Estimated by a model fitted to DFT

[ML-r2SCAN+rVV10] LaOS(201) [Cmce] with a PbSe(100) [Fm3̄m] overlayer: W_sep = 0.73 J/m^2
[ML-r2SCAN+rVV10] Fm-3m HfN(100) on R-3m HgIn(01-12): W_sep = 1.53 J/m^2
[ML-r2SCAN+rVV10] Mg₂Ge(111) [Fm3̄m] with a K(111) [Im3̄m] overlayer (remark: this method failed a lab check: work of separation): W_sep = 0.46 J/m^2
[ML-r2SCAN+rVV10] Im-3m W(110) on I-42d AgInTe2(110) (remark: this method failed a lab check: work of separation): W_sep = 2.12 J/m^2
[ML-r2SCAN+rVV10] BN(0001) [P6₃/mmc] with a LaPd₃(100) [Pm3̄m] overlayer (remark: this method failed a lab check: work of separation): W_sep = 0.58 J/m^2
[ML-r2SCAN+rVV10] CuZn(110)/ZrO₂(111) (baddeleyite type) stack (remark: this method failed a lab check: a work of adhesion's change between two substrates): W_sep = 0.9 J/m^2
[ML-r2SCAN+rVV10] SrS₂(001) [I4/mcm] with an YH₂(110) [Fm3̄m] overlayer (remark: this method failed a lab check: work of separation): W_sep = 2.46 J/m^2
[ML-r2SCAN+rVV10] YOF(0001) [R3̄m] with a Ta₂Ni(211) [I4/mcm] overlayer (remark: this method failed a lab check: work of separation): W_sep = 0.9 J/m^2
[ML-r2SCAN+rVV10] RbLaSe₂(0001) [R3̄m] with a MoSi₂(001) [I4/mmm] overlayer (remark: this method failed a lab check: work of separation): W_sep = 0.25 J/m^2
[ML-r2SCAN+rVV10] CoSi(110) [P2₁3] with a Ni₃P(100) [I4̄] overlayer: W_sep = 3.42 J/m^2
[ML-r2SCAN+rVV10] P4/mmm TiAl(101) on P-6m2 TaN(11-20): W_sep = 4.48 J/m^2
[ML-r2SCAN+rVV10] Nb₅B₆(010) [Cmmm] with an Ag(100) [Fm3̄m] overlayer: W_sep = 2.83 J/m^2